# ML estimates for possibly hypothetical materials (not simulated directly)

ML-DFT-r2SCAN run on Ni3Ga2TiO8 in R-3m finished: bulk modulus K = 206 GPa
ML-r2SCAN+rVV10 run on Sc3InFe7Rh9 in #5 finished: estimated electronic band gap = 0.0 eV